Surrogate-model predictions (not first-principles results).

We ran ML-PBEsol with spin–orbit coupling on Ta3Te2 (space group No. 139) and found that its bulk resistivity at room temperature is 34.3 micro-ohm cm.
When NiSc6Zr15SbCN12 (space group No. 164) is calculated with ML-r2SCAN, the plasma frequency is 2.48 eV.
When FrGeTe2 (space group P21/c) is calculated with ML-G0W0 with spin-orbit coupling, the predicted E_gap is 1.64 eV.
We ran ML-r2SCAN on Ca4BaSe5(110) surface (space group No. 139) and found that its IP is 4.68 eV.
We ran ML-r2SCAN on Mo7Zr9 (space group No. 221) and found that its shear modulus of elasticity is 26.1 GPa.
We ran ML-r2SCAN with HSE06 band edges on ZrPd3 on AlGaN2(10-10) (remark: this method failed a lab check) and found that its n-type SBH is 1.83 eV.
We ran ML-r2SCAN+rVV10 on Cu(001) on Mo-ended Mo2B(001) (CuAl2 structure) (remark: this method failed a lab check) and found that its ideal work of separation is 4.14 J/m2.
When LiCuF2 (space group R-3m) is calculated with ML-r2SCAN, the effective mass of a hole (m*_h) is 5.5 m_0.